Q: What does ML-r²SCAN+U give for NaNiAlF₆ (sodium nickel aluminum fluoride) (Fddd)?
A: The K_0 is 72 GPa.